According to ML-DFT-r2SCAN, glassy Ti0.57Si0.43O1.687N0.209 (remark: a learned potential made the glass) has an estimated bandgap with tail states of 2.36 eV.
According to ML-r²SCAN+rVV10, rhombohedral molybdenum disulfide (0001) on a hexagonal cadmium selenide (11-20) substrate (remark: this method failed a lab check) has a work of separation (WoS) of 0.24 J/m2.
According to ML-DFT-r2SCAN, As8Ir3P6Sn4(100) (P21/c) has a ΔE_H* (r2SCAN) of -0.43 eV.
According to ML-DFT-r2SCAN, Ga17GeNb2RuSi3 (Cmcm) has an E_f of -0.12 eV/atom.
According to ML-r²SCAN+rVV10, amorphous Al35Au34Ga31 oxide (remark: a learned potential made the glass) has a volumetric mass density of 6.12 g/cc.
At the ML-DFT-HSE06 level, C2MnO6Sr (C2/c) shows an estimated bandgap energy of 5.49 eV.
At the ML-r²SCAN+rVV10 with HSE06 band edges level, the niobium nitride (100)–ML titanium trisulfide interface (remark: this method failed a lab check) shows an n-type SBH of 0.08 eV.
According to an ML model of the study of a defect (r²SCAN, against HSE06's band edges), a Dy_Ga center in ordered Ga0.75Al0.25P (I-42m) (remark: further charges may be stable) has a defect formation energy (DFE) with EF at the center of the band gap, under defect-favoring growth conditions of 2.38 eV.
According to ML-PBEsol+U, CuNb3O8 (P-1) has an optical permittivity ε_opt of 6.99.
At the ML-r²SCAN+rVV10 level, C7H16ClNO4 (P21) shows a hole effective mass of 12.5 mₑ.
At the ML-DFT-r2SCAN level, a-SiO2 with a Ga3Zn metal gate (remark: a learned potential made the glass) shows an unrelaxed work of adhesion of 0.19 J/m2.
According to ML-r²SCAN+rVV10, Zr2Ni(110) on a magnesium tantalate (101) substrate (remark: this method failed a lab check) has a work of separation (WoS) of 2.36 J/m2.
According to ML-r²SCAN+rVV10, CuF5Sb (C2/c) has a hole effective mass of 6.0 mₑ.
At the ML-DFT-r2SCAN level, K3PSr2 (P4/nmm) shows an estimated bandgap energy of 0.00 eV.
At the ML-r²SCAN+rVV10 level, Na2MgSiTe4 (C2) shows a compression modulus of 20.1 GPa.
At the ML-DFT-r2SCAN level, ZrV on amorphous ZrO2 (remark: a learned potential made the glass) shows an unrelaxed work of adhesion of 4.17 J/m2.
According to an ML model of a learned potential, glassy Si0.93Mg0.05Ta0.02O1.127N0.555 has a volumetric mass density of 2.72 g/cc.
At the ML-DFT-r2SCAN level, Cr3Pd(102) (Pmma) shows a WF of 4.17 eV.
At the ML-r²SCAN with HSE06 band edges level, a Sn_In center in GaInO4Zn (R3m) (remark: further charges may be stable) shows a (1+/0) level relative to the valence band maximum of 3.00 eV.
According to ML-DFT-r2SCAN, Ru4Sc2SnTe(111) (P4/mmm) has a γ_surf of 1.91 J/m2.
According to ML-DFT-r2SCAN, HoIn3 (Pm-3m) has a plasma frequency of 6.54 eV.
At the ML-DFT-r2SCAN level, TiV5Pd2 (P-4m2) shows a plasma frequency of 2.25 eV.
At the ML-DFT-r2SCAN level, amorphous W48B32N7Ta13 (remark: a learned potential made the glass) shows a volumetric mass density of 15.49 g/cc.
According to ML-r²SCAN+rVV10, PPtS (Pnma) has a compression modulus of 80 GPa.
At the ML-DFT-r2SCAN level, amorphous Al84Y12Si4 oxide (remark: a learned potential made the glass) shows an estimated bandgap with tail states of 4.22 eV.
According to ML-optB86b-vdW, AuAsTe (Pmn21) has an estimated bandgap energy of 0.00 eV.
According to ML-DFT-r2SCAN, Ga2AsSb(110) with a Zr2Pd overlayer has an interfacial energy γ of -0.23 J/m2.
According to ML-DFT-r2SCAN, silicon(001) with a ScSn2 overlayer, with Zr segregated at the interface has an interfacial energy γ of 0.37 J/m2.
According to ML-r²SCAN+rVV10, CaCdCl6Rb2 (Fm-3m) has a CBM effective mass of 0.44 mₑ.
At the ML-DFT-r2SCAN level, glassy 95.8ZrO2·4.2Al2O3 (remark: a learned potential made the glass) shows a static dielectric constant of 23.0.
According to ML-r²SCAN+rVV10, a neutral S vacancy in Ga5Sb3S3 (Pmm2) (S-rich) has a defect formation enthalpy ΔHf of 2.26 eV.
At the ML-DFT-r2SCAN level, TiWBe2 (Fm-3m) shows an E_f of 0.06 eV/atom.